Machine-learning estimates for possibly hypothetical materials (not calculations).

Q: What does ML-r2SCAN+rVV10 with HSE06 band edges give for Cl on S's site in HfS2 [R-3m] (in the growth that favours it most) (remark: further charges may be stable)?
A: The formation energy for EF in the middle of the band gap is -0.53 eV.

Task: estimate the ML-HSE06 + SOC result for InAlAs (In fraction 0.0625)/InP (substrate: In0.8125Ga0.1875P(001)) (remark: this method failed a lab check).
Answer: valence band offset Ev(In0.0625Al0.9375As) − Ev(InP) -0.01 eV

Q: What does ML-r2SCAN with HSE06's shift give for a-Al0.44Hf0.36Nb0.2Ox (remark: a learned potential made the glass; this method failed a lab check)?
A: The estimated band gap energy by the Tauc method is 4.41 eV.

Task: estimate the ML-r2SCAN+U+rVV10 result for K9CaMnNi6Cl25 [P3].
Answer: estimated VBM–CBM gap 2.74 eV